Surrogate-model predictions

## theta-aluminum oxide, La–Ta complex (La$_{Al}$–Ta$_{Al}$)
ML-predicted HSE06 results
binding energy (positive if they attract) (La_Al(0) + Ta_Al(-2) → La_Al–Ta_Al(-2)): 0.64 eV